Task: estimate the ML-r2SCAN+rVV10 result for ordered MoGe$_{0.5}$Si$_{0.5}$As (#8) (remark: without LO-TO splitting).
Answer: highest-frequency Γ mode without LO–TO splitting 391 1/cm

Task: estimate the ML-DFT (PBEsol) result for a VTa(010) slab (#65).
Answer: workfunction 4.86 eV

Q: What does ML-r2SCAN+rVV10 with HSE06 band edges give for a film of α-Co$_2$Si(001) on tetragonal La$_2$O$_2$Te(101) (remark: this method failed a lab check)?
A: The barrier height Φ$_{Bn}$ is 1.73 eV.

Q: What does ML-r2SCAN+rVV10 give for Ga2BiAs (P-4m2)?
A: The bulk modulus K is 57 GPa.